Surrogate-model predictions

P63/mmc AgCoO2(0001) on P63/mmc MoS2(0001) / ML-estimated r2SCAN+rVV10 / ideal work of separation 1.2 J/m²
P4/mmm PdHg(110) on Pnma BiCuS2(001) / ML-estimated r2SCAN+rVV10 (remark: this method failed a lab check: work of separation) / ideal work of separation 0.93 J/m²
GeO2(110) [P42/mnm] with a NbBO4(100) [I41/amd] overlayer / ML-estimated r2SCAN+rVV10 / ideal work of separation 0.71 J/m²
SrZrO3(101) [Pnma] with a CoAl2O4(100) [Fd-3m] overlayer / ML-estimated r2SCAN+rVV10 / ideal work of separation 2.5 J/m²
Pnma YScO3(110) on R-3m Bi2Te2S(0001) / ML-estimated r2SCAN+rVV10 / ideal work of separation 0.36 J/m²
Fd-3m YRh2(110) on Pna21 MgSiN2(010) / ML-estimated r2SCAN+rVV10 (remark: this method failed a lab check: work of separation) / ideal work of separation 2.07 J/m²
Zn2SnO4(001) [Imma] [spinel (100)] with a CsBr(100) [Pm-3m] overlayer / ML-estimated r2SCAN+rVV10 / ideal work of separation 0.48 J/m²
NbN(10-10) [P-6m2] with a TaP(101) [I41md] overlayer / ML-estimated r2SCAN+rVV10 / ideal work of separation 1.85 J/m²
LaAlO3(01-12) [R-3c] with a TiH2(101) [I4/mmm] overlayer / ML-estimated r2SCAN+rVV10 (remark: this method failed a lab check: work of separation) / ideal work of separation 1.27 J/m²
Mo2N(100) [I41/amd] with a Pd(110) [Fm-3m] overlayer / ML-estimated r2SCAN+rVV10 / ideal work of separation 3.55 J/m²
GaP(111)B [F-43m] with a GaAs(111)A [F-43m] overlayer / ML-estimated r2SCAN+rVV10 / ideal work of separation 2.51 J/m²
GaN(10-10) [P63mc] with an Y2C(0001) [R-3m] overlayer / ML-estimated r2SCAN+rVV10 (remark: this method failed a lab check: work of separation) / ideal work of separation 2.67 J/m²